# Output of a DFT surrogate for possibly hypothetical materials (not simulated directly)

[ML-r2SCAN with HSE06 band edges] interface between WGe2 and 4H-SiC(0001) (remark: this method failed a lab check): n-type Schottky barrier = 1.52 eV
[ML-DFT-r2SCAN] Ag5Ge6Mg (Immm): Drude plasma energy ħΩ_p = 5.83 eV